Machine-learning estimates, not calculations

## hexagonal NbSe2 (0001) on top of tetragonal GeO2 (101)
ML-r²SCAN+rVV10 results
remark: this method failed a lab check: work of separation
work of separation: 0.29 J/m²